Neural-network predictions for materials that may not exist (not calculations):

With ML-HSE06, we obtain for Ta4NbV3Sn4C4 in R-3m, no. 166 an estimated band gap of 0.00 eV.

With ML-HSE06, we obtain for Nd4MgTe3 in Pm-3m, no. 221 (remark: 4f levels left out) an estimated band gap of 0.00 eV.

Calculations on RbK2InBr4 in P2/m, no. 10 with ML-HSE06 yield an estimated band gap of 3.93 eV.

Calculations on Na15SnPb8P in Cmcm, no. 63 with ML-HSE06 yield an estimated band gap of 0.00 eV.

With ML-HSE06, we obtain for Cs4HgTeOsO9 in P-1, no. 2 an estimated band gap of 2.48 eV.

Calculations on Au4SnS2F4 in P4/mnc, no. 128 with ML-HSE06 yield an estimated band gap of 1.97 eV.

Calculations on MnNiRhSe4 in P3, no. 143 with ML-HSE06 yield an estimated band gap of 0.00 eV.

With ML-HSE06, we obtain for LaPt2Au4 in I4/mmm, no. 139 an estimated band gap of 0.00 eV.

With ML-HSE06, we obtain for Ti4SbPb3O8 in C2/c, no. 15 an estimated band gap of 0.00 eV.

Calculations on H14PtC24Se8N11 in P-1 with ML-HSE06 yield an estimated band gap of 0.31 eV.

Calculations on NpO2(ClO3) in Pna2_1, no. 33 with ML-HSE06 yield an estimated band gap of 3.35 eV.

Calculations on Gd3MgO in Pm-3m, no. 221 with ML-HSE06 yield an estimated band gap of 0.00 eV.

Calculations on BaAgIrF6 in P312, no. 149 with ML-HSE06 yield an estimated band gap of 3.86 eV.

With ML-DD-RSH-CAM with spin-orbit coupling, we obtain for Pb2Np2O7 in Cmmm an estimated band gap of 2.76 eV.

With ML-HSE06, we obtain for K3B5O8(OH)2 in C222_1, no. 20 an estimated band gap of 6.59 eV.

Calculations on HCoBr4 in P2/m, no. 10 with ML-HSE06 yield an estimated band gap of 0.96 eV.

With ML-HSE06, we obtain for BaRh4S8 in C2/m, no. 12 an estimated band gap of 1.43 eV.

Calculations on Cd2Sn2As3P in C2, no. 5 with ML-DD-RSH-CAM with spin-orbit coupling yield an estimated band gap of 0.51 eV.

With ML-GW (G₀W₀@HSE06), we obtain for NaYbIrH6 in F-43m, no. 216 an estimated band gap of 1.72 eV.

With ML-HSE06, we obtain for TlNaCeBr6 in P-31c, no. 163 an estimated band gap of 1.70 eV.

Calculations on Ca4Hf3TiO12 in P1 with ML-HSE06 yield an estimated band gap of 4.92 eV.

Calculations on AgGeF3 in P1 with ML-HSE06 yield an estimated band gap of 3.86 eV.

Calculations on CrTi3V8O28 in R-3, no. 148 with ML-HSE06 yield an estimated band gap of 2.16 eV.

With ML-HSE06, we obtain for Zr2Cr3Ga9SiN16 in C2/m, no. 12 an estimated band gap of 1.43 eV.

With ML-HSE06, we obtain for MgMnF6 in R-3, no. 148 an estimated band gap of 5.24 eV.

With ML-HSE06+D3, we obtain for CoGaTaS5 in P3m1 an estimated band gap of 0.00 eV.

Calculations on EuMg3Ga3Bi5 in Pnma, no. 62 with ML-HSE06 yield an estimated band gap of 0.00 eV.

With ML-HSE06, we obtain for Ba6Gd2P2Se2I5 in C2/m, no. 12 an estimated band gap of 0.00 eV.

With ML-HSE06, we obtain for Ti2PuO6 in P2_1/c, no. 14 an estimated band gap of 2.93 eV.

With ML-HSE06, we obtain for SrY2Se4 in P2/m an estimated band gap of 2.08 eV.

With ML-HSE06, we obtain for CuSnCl6 in R-3 an estimated band gap of 2.23 eV.

Calculations on Ho3Ac(SeH)12 in P-6, no. 174 with ML-HSE06 (remark: 4f levels left out) yield an estimated band gap of 2.93 eV.